Estimates for ideal, clean interfaces

estimated r2SCAN+rVV10 predicts that BeTe(110) (F-43m) deposited on Li2Te(110) (Fm-3m) has an interface separation energy of 0.2 J/m².
estimated r2SCAN+rVV10 gives Cd(0001) (P63/mmc) deposited on ZrS(001) (P4/nmm) an interface separation energy of 0.6 J/m².
estimated r2SCAN+rVV10 predicts that Pnma Co2Si(001) on P-3m1 MgI2(0001) (remark: this method failed a lab check: work of separation) has an interface separation energy of 0.38 J/m².
estimated r2SCAN+rVV10 predicts that YIr2(110) (Fd-3m) deposited on LiGa(110) (Fd-3m) has an interface separation energy of 3.09 J/m².
estimated r2SCAN+rVV10 predicts that Hf(0001) (P63/mmc) deposited on ZnF2(100) (P42/mnm) (remark: this method failed a lab check: work of separation) has an interface separation energy of 3.16 J/m².
estimated r2SCAN+rVV10 gives I4/mmm PbF4(001) on Pm-3m RbCaF3(100) an interface separation energy of 0.43 J/m².
estimated r2SCAN+rVV10 gives Mo(110) (Im-3m) deposited on NbC(100) (Fm-3m) an interface separation energy of 3.81 J/m².
estimated r2SCAN+rVV10 gives P6/mmm CoSn(0001) on P63/mmc LiO(0001) (remark: this method failed a lab check: work of separation) an interface separation energy of 0.92 J/m².
estimated r2SCAN+rVV10 predicts that Y2C(10-14) (R-3m) deposited on SiSe2(010) (Ibam) (remark: this method failed a lab check: work of separation) has an interface separation energy of 2.07 J/m².
estimated r2SCAN+rVV10 predicts that Im-3m K(110) on Fm-3m PtIn2(111) has an interface separation energy of 0.92 J/m².
estimated r2SCAN+rVV10 predicts that C2/m Ni3Sn4(100) on F-43m GaAs(100) (remark: this method failed a lab check: work of separation) has an interface separation energy of 1.77 J/m².
estimated r2SCAN+rVV10 gives P2/c YTaO4(001) on Pnma GdScO3(110) an interface separation energy of 2.08 J/m².
estimated r2SCAN+rVV10 predicts that HoS(100) (Fm-3m) deposited on CaZnF4(001) (I41/a) (remark: this method failed a lab check: work of separation) has an interface separation energy of 1.53 J/m².
estimated r2SCAN+rVV10 predicts that NiAl(110) (Pm-3m) deposited on Cd(10-11) (P63/mmc) has an interface separation energy of 2.08 J/m².
estimated r2SCAN+rVV10 predicts that ScGe(111) (Cmcm) deposited on Xe(100) (Fm-3m) (remark: this method failed a lab check: work of separation) has an interface separation energy of 0.17 J/m².
estimated r2SCAN+rVV10 predicts that Ba2ZnAs2(110) (Ibam) deposited on KLaTe2(0001) (R-3m) has an interface separation energy of 0.63 J/m².
estimated r2SCAN+rVV10 predicts that ZrS2(0001) (P-3m1) deposited on HoNiSb(110) (F-43m) has an interface separation energy of 1.13 J/m².
estimated r2SCAN+rVV10 predicts that CaZn2P2(0001) (P-3m1) deposited on CuBr(111)A (F-43m) has an interface separation energy of 0.9 J/m².
estimated r2SCAN+rVV10 gives CoGe2(111) (Cmce) deposited on K2O(111) (Fm-3m) (remark: this method failed a lab check: work of separation) an interface separation energy of 0.54 J/m².
estimated r2SCAN+rVV10 predicts that SrMg(100) (Pm-3m) deposited on Sc2O2S(0001) (P63/mmc) (remark: this method failed a lab check: work of separation) has an interface separation energy of 0.89 J/m².
estimated r2SCAN+rVV10 predicts that CaNb2O4(100) (Pbcm) deposited on ZnGa2O4(100) (Fd-3m) has an interface separation energy of 2.15 J/m².
estimated r2SCAN+rVV10 gives Sc5Si3(0001) (P63/mcm) deposited on Be(0001) (P63/mmc) an interface separation energy of 2.44 J/m².
estimated r2SCAN+rVV10 gives V3B2(110) (P4/mbm) deposited on Ti2O(01-11) (P-3m1) an interface separation energy of 4.6 J/m².
estimated r2SCAN+rVV10 predicts that CsCl(110) (Pm-3m) deposited on LaOF(100) (P4/nmm) has an interface separation energy of 0.88 J/m².